Machine-learning estimates, not calculations

Substitutional boron on the hafnium site paired with substitutional potassium on the hafnium site in HfO2 (space group Pca21, no. 29) was studied in ML-predicted HSE06, where its pairing energy (B_Hf′′′ + K_Hf′′′ -> (B_Hf-K_Hf)′′′′′′, energy released on pairing) equals -0.56 eV.